orthorhombic Al2Ca3N4 [Pnnm, orthorhombic], Ca_i center, in the growth regime where the defect forms most readily
functional: ML-r2SCAN with HSE06 band edges
remark: further charges may be stable
midgap formation energy: 2.64 eV

Li2CaTe2 [P-3m1], Li on Te's site, in the growth that favours it most
functional: ML-r2SCAN with HSE06 band edges
remark: further charges may be stable
midgap formation energy: 1.51 eV

orthorhombic CuYS2 [Pnma, orthorhombic], Cr_Cu center, in the growth regime where the defect forms most readily
functional: ML-r2SCAN with HSE06 band edges
remark: further charges may be stable
midgap formation energy: 1.70 eV

hexagonal HfC [P6_3mc, hexagonal], Nb_Hf center
functional: an ML model of the study of a defect (r2SCAN, against HSE06's band edges)
remark: further charges may be stable
ΔHf of the defect at EF = E_VBM + Eg/2 in its most favorable growth limit: 0.71 eV

Ca4Al2Si2O11 [C2], B on Si's site, in the growth that favours it most
functional: ML-r2SCAN with HSE06 band edges
remark: further charges may be stable
midgap formation energy: -0.52 eV

monoclinic Sn3Zn3Cu6Se4S8 [Cm, monoclinic], vanadium on the tin site, in the growth regime where the defect forms most readily
functional: ML-r2SCAN with HSE06 band edges
remark: further charges may be stable
midgap formation energy: 1.11 eV

orthorhombic TiZrCuO5 [P2_12_12_1, orthorhombic], Va_Cu center, in the growth regime where the defect forms most readily
functional: ML-r2SCAN with HSE06 band edges
remark: further charges may be stable
midgap formation energy: 1.32 eV

tetragonal ordered In0.5Al0.5P [P-4m2, tetragonal], Sb_In center
functional: an ML model of the study of a defect (r2SCAN, against HSE06's band edges)
remark: further charges may be stable
ΔHf of the defect at EF = E_VBM + Eg/2 in its most favorable growth limit: 1.50 eV

CsNbB₂O₆ [Pmn2₁], zinc at the boron position, in the growth limit that most favours this defect
functional: ML-r2SCAN with HSE06 band edges
remark: further charges may be stable
midgap formation energy: 1.62 eV

orthorhombic RhLaO3 [Pnma, orthorhombic], Te_O center, in the growth regime where the defect forms most readily
functional: ML-r2SCAN with HSE06 band edges
remark: further charges may be stable
midgap formation energy: 4.22 eV

cubic InAs [F-43m, cubic], H_i center
functional: an ML model of the study of a defect (r2SCAN+rVV10, against HSE06's band edges)
remark: further charges may be stable
ΔHf of the defect at EF = E_VBM + Eg/2 in its most favorable growth limit: 1.42 eV

triclinic TiMg4N4 [P-1, triclinic], Mg_Ti center, in the growth regime where the defect forms most readily
functional: ML-r2SCAN with HSE06 band edges
remark: further charges may be stable
midgap formation energy: 2.21 eV

orthorhombic Rh2BaGe4S6 [Pbca, orthorhombic], Cl_S center, in the growth regime where the defect forms most readily
functional: ML-r2SCAN with HSE06 band edges
remark: further charges may be stable
midgap formation energy: 0.81 eV

monoclinic HfMgAg2O4 [P2/m, monoclinic], Hf_Ag center, in the growth regime where the defect forms most readily
functional: ML-r2SCAN with HSE06 band edges
remark: further charges may be stable
midgap formation energy: 5.21 eV

orthorhombic ordered Sn0.875Si0.125O2 [Immm, orthorhombic], Be_i center
functional: an ML model of the study of a defect (r2SCAN, against HSE06's band edges)
remark: further charges may be stable
ΔHf of the defect at EF = E_VBM + Eg/2 in its most favorable growth limit: -1.13 eV

SiO2 [Pbcn], O vacancy, in the growth that favours it most
functional: ML-r2SCAN with HSE06 band edges
remark: further charges may be stable
midgap formation energy: 2.09 eV

monoclinic Bi2O3 [P2_1/c, monoclinic], N_O center, in the growth regime where the defect forms most readily
functional: ML-r2SCAN with HSE06 band edges
remark: further charges may be stable
midgap formation energy: 2.57 eV

tetragonal TiRa2O3F2 [P4/nmm, tetragonal], Li_Ra center, in the growth regime where the defect forms most readily
functional: ML-r2SCAN with HSE06 band edges
remark: further charges may be stable
midgap formation energy: 0.81 eV

tetragonal VBiO4 [I4_1/a, tetragonal], Sn_Bi center, in the growth regime where the defect forms most readily
functional: ML-r2SCAN with HSE06 band edges
remark: further charges may be stable
midgap formation energy: 1.05 eV

hexagonal Sn3Mg2O8 [P6_3mc, hexagonal], Y_i center
functional: an ML model of the study of a defect (r2SCAN, against HSE06's band edges)
remark: further charges may be stable
ΔHf of the defect at EF = E_VBM + Eg/2 in its most favorable growth limit: -0.87 eV

monoclinic BiY2K3S6 [C2/m, monoclinic], Va_Y center, in the growth regime where the defect forms most readily
functional: ML-r2SCAN+rVV10 with HSE06 band edges
remark: further charges may be stable
midgap formation energy: 1.28 eV

orthorhombic Ti2AgNdO6 [Pmc2_1, orthorhombic], Au_Ti center
functional: an ML model of the study of a defect (r2SCAN, against HSE06's band edges)
remark: further charges may be stable
ΔHf of the defect at EF = E_VBM + Eg/2 in its most favorable growth limit: 1.88 eV

monoclinic NiZn2TeO6 [C2/c, monoclinic], Mn_Zn center, in the growth regime where the defect forms most readily
functional: ML-r2SCAN with HSE06 band edges
remark: further charges may be stable
midgap formation energy: -0.05 eV

SiSe [P21/c], interstitial H
functional: an ML model of the study of a defect (r2SCAN+rVV10, against HSE06's band edges)
remark: further charges may be stable
ΔHf of the defect at EF = E_VBM + Eg/2 in its most favorable growth limit: 1.55 eV

tetragonal Ti4Sr3BaO12 [I4mm, tetragonal], Al_Ti center
functional: an ML model of the study of a defect (r2SCAN, against HSE06's band edges)
remark: further charges may be stable
ΔHf of the defect at EF = E_VBM + Eg/2 in its most favorable growth limit: 0.01 eV

monoclinic PdGeSe3 [C2/m, monoclinic], Va_Pd center, in the growth regime where the defect forms most readily
functional: ML-r2SCAN+rVV10 with HSE06 band edges
remark: further charges may be stable
midgap formation energy: 1.52 eV

monoclinic Ba5Ge2N6 [C2/c, monoclinic], Zn_Ge center
functional: an ML model of the study of a defect (r2SCAN, against HSE06's band edges)
remark: further charges may be stable
ΔHf of the defect at EF = E_VBM + Eg/2 in its most favorable growth limit: 1.83 eV

Ag2GeTe2S [Cmc21], Al on Ge's site, in the growth that favours it most
functional: ML-r2SCAN+rVV10 with HSE06 band edges
remark: further charges may be stable
midgap formation energy: 0.59 eV

orthorhombic Na2RbBO3 [Pmmn, orthorhombic], Va_Na center, in the growth regime where the defect forms most readily
functional: ML-r2SCAN with HSE06 band edges
remark: further charges may be stable
midgap formation energy: -0.22 eV

rhombohedral SnBaF6 [R-3, rhombohedral], Pm_Ba center, in the growth regime where the defect forms most readily
functional: ML-r2SCAN with HSE06 band edges
remark: further charges may be stable
midgap formation energy: -0.37 eV

hexagonal SrAs [P-62m, hexagonal], Ge_As center, in the growth regime where the defect forms most readily
functional: ML-r2SCAN+rVV10 with HSE06 band edges
remark: further charges may be stable
midgap formation energy: 1.41 eV

Mg2SnO4 [Imma], interstitial Mg, in the growth that favours it most
functional: ML-r2SCAN with HSE06 band edges
remark: further charges may be stable
midgap formation energy: 0.52 eV